Estimates, from a fitted model

For each compound: ML-estimated static dielectric constant; ML-estimated enthalpy of formation [eV/atom]; ML-estimated band gap [electron volts]; ML-estimated volume per atom [Å³ per atom]; ML-estimated melting temperature T_m [K]
IrCO₃ 7.5, -1.0, 2.6, 10.7, 1167
NaH₂SI 5.9, -0.68, 4.4, 24, 463
Mg3MnZnO6 10.5, -2.6, 2.7, 9.9, 1909
Ba₁.₉₂La₀.₀₄Bi₀.₀₀₃₂Y₀.₀₃₆₈MgGe₂O₇ 8.8, -2.7, 5.1, 16.2, 1753
Gd₂CaO₄ 22.2, -3.6, 5.3, 14.4, 2340
FeRhO₃ (Pnma) 19.4, -1.3, 1.2, 10.1, 1611
ZrMnO3 20.0, -3.1, 3.8, 12.0, 2044
Ba₅Ta₃SbO₁₅ 23.4, -3.1, 4.1, 14.5, 2013
Ba1.92Nd0.04Ce0.04Cu0.4Mg0.6Ge2O7 9.5, -2.6, 3.2, 15.7, 1704
BaTa₂GeO₈ 47.0, -2.9, 4.2, 14.4, 1830
MgSiF₆ (R3̄) 4.50, -3.7, 11.5, 11.4, 905
YbSbN₂O 20.3, -1.2, 1.8, 14.0, 1475
Pr2TiO5 25.0, -3.6, 3.7, 14.8, 2288
Sr3AsBrO4 9.7, -2.7, 4.1, 19.0, 1595
NaH₆C₄O₆Br (P1̄) 4.43, -0.8, 4.4, 11.0, 464
Cs₂Y₄S₄O₁₅ 8.5, -2.6, 5.8, 16.2, 1392